A fitted model's guesses for possibly hypothetical materials (not calculations):

crystal; symmetry; case; functional; remark; transition level below conduction band (0/-1) [eV]
Ag2AlBiTe4; I-4; Mg dopant on an Al site (Mg(Al)); ML-r²SCAN+rVV10 with HSE06 band edges; further charges may be stable; 1.21
Ge3TeSe2; P3m1; Sb on Ge's site; ML-DD-RSH-CAM; further charges may be stable; 0.16
Be2GeP4Si; I-4; La dopant on a Ge site (La(Ge)); ML-r²SCAN with HSE06 band edges; further charges may be stable; 1.19
Fe2FrO6Ta; Pmn21; Ti dopant on a Ta site (Ti(Ta)); ML-r²SCAN with HSE06 band edges; further charges may be stable; 2.95
Ga4TiO8; C2/m; N on O's site; ML-r²SCAN with HSE06 band edges; further charges may be stable; 2.71
H6In2Pt; Fm-3m; vacancy on the H sublattice (V(H)); ML-hybrid DFT (HSE06); further charges may be stable; 0.56
AlGeP; P3m1; La on P's site; ML-r²SCAN with HSE06 band edges; further charges may be stable; 0.60
tin sesquioxide (Sn2O3); R-3; N dopant on an O site (N(O)); ML-r²SCAN+rVV10 with HSE06 band edges; further charges may be stable; 2.39
lanthanum calcium oxyborate (Ca4LaO(BO3)3); Cm; I dopant on an O site (I(O)); ML-r²SCAN with HSE06 band edges; further charges may be stable; 0.96
Ca2P2Zn; P3m1; Fe dopant on a Zn site (Fe(Zn)); ML-hybrid DFT (HSE06); further charges may be stable; 0.35
As2S4Zn; P21/c; P dopant on a S site (P(S)); ML-r²SCAN+rVV10 with HSE06 band edges; further charges may be stable; 1.55
Bi2CaS6Zr; P21/m; Li dopant on a Ca site (Li(Ca)); ML-r²SCAN with HSE06 band edges; further charges may be stable; 1.64
barium germanate (BaGeO3); C2/c; O self-interstitial (O(i)); ML-r²SCAN with HSE06 band edges; further charges may be stable; 2.63
lanthanum zirconate (La2Zr2O7); C2/m; F dopant on an O site (F(O)); ML-r²SCAN with HSE06 band edges; further charges may be stable; 0.27
Be2SnGeAs4; I-4; Al on Ge's site; ML-r²SCAN with HSE06 band edges; further charges may be stable; 1.17
ZnAl2TiN4; I-42m; Al vacancy; ML-hybrid DFT (HSE06); further charges may be stable; 2.17
yttrium fluoride (YF3); Pnma; S dopant on a F site (S(F)); ML-hybrid DFT (HSE06); further charges may be stable; 5.15
PdSbY; F-43m; Ir dopant on a Sb site (Ir(Sb)); ML-hybrid DFT (HSE06); further charges may be stable; 0.32
Al11O23Sc3Ti; P21/c; O self-interstitial (O(i)); ML-r²SCAN with HSE06 band edges; further charges may be stable; 2.20
Hf2S6Zr; C2/m; N dopant on a Zr site (N(Zr)); ML-r²SCAN+rVV10 with HSE06 band edges; further charges may be stable; 0.98
Au2GeSe4Sr; I222; vacancy on the Au sublattice (V(Au)); ML-DD-RSH-CAM; further charges may be stable; 1.23
lithium hexafluoroantimonate (LiSbF6); R-3; O dopant on a F site (O(F)); ML-hybrid DFT (HSE06); further charges may be stable; 2.69
barium trisulfide (BaS3); P-421m; O dopant on a S site (O(S)); ML-hybrid DFT (HSE06); further charges may be stable; 0.45
B4BaIn2O10; P21/c; N dopant on an O site (N(O)); ML-DD-RSH-CAM; further charges may be stable; 3.37